R3m NiS(10-11) on P-4m2 Si3Ge(112) [diamond structure (110)]
functional: ML-r2SCAN+rVV10 with HSE06 band edges
remark: this method failed a lab check
n-type Schottky barrier height: 0.46 eV

Mg3Pa4Be9N16 [C2/m]
functional: ML-r2SCAN meta-GGA
K0: 184 GPa

SrTeO4 [I41/a], neutral O vacancy, in the oxygen-rich limit
functional: ML-r2SCAN meta-GGA
ΔEf: 1.56 eV

4H-SiC(000-1) covered by ScCu2Ga
functional: ML-r2SCAN with HSE06 band edges
remark: this method failed a lab check
n-type Schottky barrier height: 1.16 eV

InAl3P4 [P-43m], neutral Al vacancy, Al-rich
functional: ML-r2SCAN+rVV10
ΔEf: 5.46 eV

interface of AlAs1−xPx (x = 0.6875) with MgS1−xSex (x = 0.1875) grown on In0.375Al0.625As(001)
functional: ML-HSE06 + spin-orbit coupling
remark: this method failed a lab check
valence-band offset (AlAs0.3125P0.6875 minus MgS0.8125Se0.1875): 1.70 eV

MnCuAs2 [Pmm2]
functional: ML-r2SCAN+rVV10
remark: without LO-TO splitting
maximum zone-center phonon frequency (no LO-TO splitting): 245 1/cm

In0.6875Ga0.3125As0.4375P0.5625/In0.4375Al0.5625Sb on In0.6875Al0.3125Sb(001)
functional: ML-HSE06 + spin-orbit coupling
remark: this method failed a lab check
conduction-band offset (In0.4375Al0.5625Sb minus In0.6875Ga0.3125As0.4375P0.5625): 1.20 eV

Cs2Pt(CN)4 [I4/mcm]
functional: ML-r2SCAN, quasi-harmonic to first order
mean linear thermal expansion coefficient at 300 K from r2SCAN: 24.0 ppm/K

Sc2Ir5ZnGa2 [P4/mbm]
functional: ML-r2SCAN meta-GGA
electrical resistivity at 300 K: 23.7 uOhm cm

Hg0.5Cd0.5Te/Zn0.1875Cd0.25Mg0.5625Te on ZnTe(001)
functional: ML-HSE06 + spin-orbit coupling
remark: this method failed a lab check
valence-band offset (Hg0.5Cd0.5Te minus Zn0.1875Cd0.25Mg0.5625Te): 0.70 eV

La2IrZn [P21/m], (001) surface
functional: ML-r2SCAN meta-GGA
surface energy γ: 0.73 J/m^2